compound & space group & theory & result \\
\hline
Y2CuAg3Au & Amm2 & ML-r2SCAN & interband ε$_{2}$ at 3 eV 8.5 \\
Zn$_{7}$BiBa$_{2}$ & P$\bar{4}$m2 & ML-r2SCAN & free-carrier plasma energy without interband screening 4.04 eV \\